Estimates, from a fitted model

# ML-estimated atomic volume [Å³]; ML-estimated volume modulus [GPa]; ML-estimated coefficient of thermal conductivity [W/(cm K)]
Ba₄Rb₆Al₁₃Co₁₂ 26, 28.0, 0.108
K₅NaS₂O₄ 21, 27.0, 0.0100
Sb₀.₅₈Gd₀.₃₃₅Bi₁.₀₀₅S₃.₀₈ 24, 42.5, 0.0064
RbEuPtO₃ 16.2, 89, 0.0338
MgRbHO3F 13.3, 38.1, 0.0153
K₂Cd₃H₂Br₈O 27, 18.6, 0.0058
Cu₃AgF₇ 12.2, 61, 0.0170
K3Ca3Al5Ga6N14 12.8, 126, 0.0362
TmSi₂Rh₂ 15.8, 167, 0.269
Ba₃Eu₄H₆Se₆O₃₀ 13.5, 55, 0.0201
K₂OsF₆ 15.1, 28.9, 0.0156
Eu₂W(SO₄)₂(TeO₃)₂ 14.2, 55, 0.0214
As₃Sr₅ClO₉ 17.6, 56, 0.0150
LaCo₄B 13.3, 145, 0.171
NaYSe2 25, 40.9, 0.0312
CeSiAu3 19.8, 101, 0.137
PdK₂Si₁₇ 20, 81, 0.066
FeS2N2O5F5 14.2, 19.2, 0.0201
Pr₃Si₂Se₈Br 26, 46.3, 0.0065
SmH₃CSeO₇ 11.3, 49.6, 0.0122
OsLa3O8 14.2, 128, 0.0255
LiCdVO₄ 12.3, 84, 0.0300
B₇O₂H₉C₂ 9.9, 11.4, 0.0420
Rb₂Zr(BO₃)₂ 14.0, 61, 0.0271